These calculated values have been blurred a little, so none is exact

When the 1NN complex of N on the O sublattice with one Ta atom in place of a host Hf atom in monoclinic HfO2 [P21/c] is calculated with approximate HSE06, the ε(+3/0) − E_V is 0.98 eV.
When gallium substituting for aluminum paired with substitutional magnesium on the aluminum sublattice in α-Al2O3 is calculated with approximate HSE06, the transition level for +2/+1 relative to the VBM is -0.12 eV.
When a single Ti atom replacing Hf directly beside a single F atom replacing O in hafnon, HfSiO4 is calculated with approximate HSE06 (remark: some electrons of F_O–Ti_Hf(-4) may be the host's own), the position of the -3/-4 level above the VBM is 6.73 eV.